Surrogate-model predictions

ML-estimated r²SCAN+rVV10 gives Pnma TlF3(010) on Immm RbO(011) a W$_{sep}$ of 1.3 J m⁻². ML-estimated r²SCAN+rVV10 gives RuO$_2$(110) on LiC(101) (remark: this method failed a lab check: work of separation) a W$_{sep}$ of 1.37 J m⁻². ML-estimated r²SCAN+rVV10 predicts that the interface between Ta(110) and Sr-terminated SrVO$_3$(001) (remark: this method has passed no lab check, and failed one on pairs that react) has a W$_{sep}$ of 1.82 J m⁻². ML-estimated r²SCAN+rVV10 gives Pmmm KAuO2(010) on Pm-3m BaSnO3(100) a W$_{sep}$ of 0.65 J m⁻². ML-estimated r²SCAN+rVV10 gives the interface between Tl(0001) and MgWO$_4$(010) (remark: this method failed a lab check: a work of adhesion's change between two substrates) a W$_{sep}$ of 0.42 J m⁻². ML-estimated r²SCAN+rVV10 gives TiCoSb(110) on ZnSe(110) a W$_{sep}$ of 1.94 J m⁻². ML-estimated r²SCAN+rVV10 gives Zn(0001) on YSi(010) (CrB structure) (remark: this method has passed no lab check, and failed one on pairs that react) a W$_{sep}$ of 1.86 J m⁻². ML-estimated r²SCAN+rVV10 gives Ta$_3$B$_2$(100) on LaCuO$_2$(01$\bar{1}$2) (remark: this method failed a lab check: work of separation) a W$_{sep}$ of 2.39 J m⁻².